ML estimates for possibly hypothetical materials (not first-principles results)

We ran ML-r²SCAN shifted to the HSE06 gap on NbLaBa₂O₆ (space group C2/m, #12) and found that its optical anisotropy Δn in the long-wavelength limit is 0.0156.